ML estimates.

crystal & theory & remark & static dielectric constant ε0 \\
\hline
a-Al0.73La0.27O0.32N0.79 & ML-r2SCAN & a learned potential made the glass & 15.8 \\
a-SnO2–Al2O3–SiO2–ZnO (61.9 mol% SnO2, 10.5 mol% Al2O3, 18.8 mol% SiO2, 8.8 mol% ZnO) & ML-r2SCAN & a learned potential made the glass & 11.6 \\
amorphous Co64Si29N7 oxynitride with 6% N & ML-r2SCAN & a learned potential made the glass & 9.1 \\
a-TeO2–Al2O3–Ta2O5–GeO2 (54.8 mol% TeO2, 14 mol% Al2O3, 13.4 mol% Ta2O5, 17.8 mol% GeO2) & ML-r2SCAN & a learned potential made the glass & 14.0 \\